Compound & Symmetry & Theory & Remark & Result \\
\hline
single-layer BiOBr supported on Ti3C2Cl2 & - & ML-r²SCAN+rVV10 with HSE06 band edges & this method failed a lab check & electron barrier -0.15 eV \\
PdGa in contact with Si(001), with Ir segregated at the interface & - & ML-r²SCAN with HSE06 band edges & this method failed a lab check & electron barrier 0.64 eV \\
orthorhombic ZrSi(111) contact to monoclinic Ga2Se3(010) & - & ML-r²SCAN+rVV10 with HSE06 band edges & this method failed a lab check & electron barrier 0.84 eV \\
rutile IrO2(100)/orthorhombic Si2CN4(100) junction & - & ML-r²SCAN+rVV10 & this method failed a lab check & work of separation 2.16 J/m² \\
RaSe & Fm-3m, #225 & ML-r2SCAN & - & electronic permittivity by r2SCAN 4.67 \\
Sr2SiO4 & I-42d, #122 & ML-r²SCAN, quasi-harmonic to first order & - & mean linear thermal expansion at 300 K by r2SCAN 7.1 10⁻⁶/K \\
Ta2O3F3 & Pmmm, #47 & ML-r2SCAN & - & energy of formation -3.19 eV/atom \\
PrGd3S6O18 & Cm & ML-r2SCAN & without LO-TO splitting & top optical phonon 1115 cm-1 \\
monoclinic Nb2O5(111)/rhombohedral LaCuO2(01-12) heterojunction & - & ML-r²SCAN+rVV10 with HSE06 band edges & - & valence offset (film less substrate) -1.83 eV \\
P-31m SrSb2O6(10-11) on P42/mnm TiO2(100) & - & ML-r²SCAN+rVV10 with HSE06 band edges & - & valence offset (film less substrate) -1.00 eV \\
Zn6Rh11B5 & Pmm2, #25 & ML-r2SCAN & - & plasma frequency 4.14 eV \\
BiP3O9 & C222_1, #20 & ML-HSE06 & - & predicted band gap 6.34 eV \\